Estimated by a model fitted to DFT

Ta2AlC (0001) (P63/mmc)/NaErS2 (0001) (R-3m) was studied in ML-predicted r2SCAN+rVV10 (remark: this method failed a lab check: work of separation), where its interfacial work of separation equals 0.7 J m⁻².